Approximate values: calculated results with some random noise added.

In the case of a complex of La-site Zr and an O-site vacancy in hexagonal La₂O₃ (remark: a level of Zr_La(0) may be missing), the pairing energy (positive = bound) for neutral pair from neutral constituents from approximate HSE06 is -0.2 eV.
Checked the approximate HSE06 (VASP, unrelaxed, k points: 2) energy change on segregation from the bulk for In for Si in plane 1 (site 2, with 1 Ti, 2 Ge and 2 Si as neighbours) at a contact of amorphous Ti0.33(Si,Ge)0.67 on Si0.5Ge0.5, sample 2 and got about -0.6 eV.
For a system consisting of a complex of a Ti-site vacancy and a H interstitial defect in rutile (TiO₂) (remark: sensitive to the host's soft mode; the host may rearrange around v_Ti–H_i(0); the host may rearrange around v_Ti(0)), the approximate HSE06 pairing energy (positive = bound) for neutral pair from neutral constituents is 2.3 eV.
The upper-bound migration energy E_m parallel to the (2 0 -1) plane for vacancy-mediated Zn diffusion on the Al sublattice in Al₂O₃ (C2/m, θ-phase, net charge -4) (remark: The guest and the vacancy have formal charges of one sign, so they may repel, and be kept together only by the definition), according to approximate r2SCAN, is about 2.64 eV.
The conduction band offset E_c(ZnO) − E_c(BaBiO₃) that approximate r2SCAN+rVV10 with HSE06 band edges assigns to hexagonal ZnO(10-10) on top of monoclinic BaBiO₃(20-1) is -0.08 eV.
If you need the E(impurity at interface) − E(impurity in bulk Si) for the Si₀.₅Ge₀.₅/Si(001) heterostructure with an interfacial Ge or Si atom replaced by C (1.69×10¹⁴ cm⁻²) (remark: the alloy is an ordered stand-in), approximate r2SCAN gives about 0.0 eV.
This section concerns a complex of Al-site C and Al-site Ga in α-Al₂O₃ (R-3c) (remark: C_Al–Ga_Al(-1) has rearranged away from the named sites; C_Al–Ga_Al(-4) has rearranged away from the named sites; the host may rearrange around C_Al–Ga_Al(-4); C_Al–Ga_Al(-4) may not be converged), whose (4-/-) thermodynamic transition level below the conduction band edge in approximate HSE06 is 1.66 eV.
System: the In₀.₂₅Ga₀.₇₅N-on-GaN(0001) heterointerface; functional: approximate r2SCAN; conduction band offset E_c(In₀.₂₅Ga₀.₇₅N) − E_c(GaN): -0.65 eV.
Checked the approximate r2SCAN pairing energy (positive = bound) for N_S′ + V_W′′ ⇌ (N_S–V_W)′′′ for a complex of S-site N and a W-site vacancy in 2H-WS₂ (remark: N_S–v_W(-3) may not be converged) and got about -1.09 eV.
The short answer is that the approximate HSE06 pairing energy (positive = bound) for neutral pair from neutral constituents for a complex of a substitutional Sb dopant and a C interstitial defect in Si-I is about 1.21 eV.
Our approximate HSE06 + spin-orbit coupling estimate of the conduction band offset E_c(Hg₀.₁₂₅Cd₀.₈₇₅Se) − E_c(CdS₀.₅₆₂₅Te₀.₄₃₇₅) for a CdS₁₋ₓTeₓ (x = 0.4375)/HgₓCd₁₋ₓSe (x = 0.125) heterostructure, strained to CdSe (001) is -0.5 eV.
When a largely disordered AlTl gate on a-ZrO₂, interfacial oxygen 7 nm⁻² (remark: a learned potential made the glass; doubtful) is treated with approximate r2SCAN with HSE06 band edges, the p-SBH is 3.8 eV.
This section concerns Bi2Te2S on Cu2WS4, whose conduction band offset E_c(Bi₂Te₂S) − E_c(Cu₂WS₄) in approximate r2SCAN+rVV10 with HSE06 band edges is -1.08 eV.
The predicted valence band offset E_v(PdSe₂) − E_v(ZrSe₃) for 1L-ZrSe₃/1L-PdSe₂ (remark: this method failed a lab check: barrier for holes), using approximate r2SCAN+rVV10 with HSE06 band edges, is about 0.12 eV.
